Sr4Ag2ZnPt [R-3m] by ML-r2SCAN => fraction of incident sunlight absorbed by an opaque specimen 39 %